Properties predicted by machine learning for materials that may not exist (not calculations)

formula & method & remark & predicted Tauc gap [eV] \\
\hline
glassy (HfO$_{2}$)$_{0.639}$(B$_{2}$O$_{3}$)$_{0.218}$(Al$_{2}$O$_{3}$)$_{0.143}$ & ML-r2SCAN with HSE06's shift & a learned potential made the glass; this method failed a lab check & 5.8 \\